Calculated results with some random noise added

crystal	system	theory	position of the +2/+1 level above the VBM [eV]
monoclinic HfO2	vacancy on the O sublattice immediately neighbouring Ti at a site normally held by Hf	approximate HSE06	3.04